Estimates for ideal, clean interfaces

[ML-r²SCAN+rVV10] film of Mo₃B₂(201) on BaF₂(110) (remark: this method failed a lab check: work of separation): interfacial work of separation = 0.8 J/m²
[ML-r²SCAN+rVV10] Cmcm VB(010) on F-43m ZnSe(110) (remark: this method failed a lab check: work of separation): interfacial work of separation = 2.3 J/m²